Q: What does ML-HSEsol give for Ca2Cd2PoSe3 (space group C2) (remark: without LO-TO splitting)?
A: The highest zone-center phonon is 223 cm⁻¹.

Task: estimate the ML-DFT (r2SCAN) result for Pt$_{20}$Mn$_3$P$_6$ (space group Fm$\bar{3}$m, #225) (remark: without LO-TO splitting).
Answer: highest zone-center phonon 422 cm⁻¹

Task: estimate the ML-DFT (r2SCAN) result for SrCa3O4 (space group Cmmm) (remark: without LO-TO splitting).
Answer: highest zone-center phonon 482 cm⁻¹

Q: What does ML-DFT (r2SCAN) give for ordered Mg$_{1.5}$Zn$_{1.5}$TeO$_6$ (space group Ia$\bar{3}$d, #230) (remark: without LO-TO splitting)?
A: The highest zone-center phonon is 789 cm⁻¹.